## amorphous Hf53Al31Ta16 oxide
ML-r²SCAN with HSE06's shift results
remark: a learned potential made the glass; this method failed a lab check
predicted Tauc bandgap Eg: 5.06 eV

## melt-quenched amorphous Zr0.74Al0.26O1.181N0.459
ML-r²SCAN with HSE06's shift results
remark: a learned potential made the glass; this method failed a lab check
predicted Tauc bandgap Eg: 3.58 eV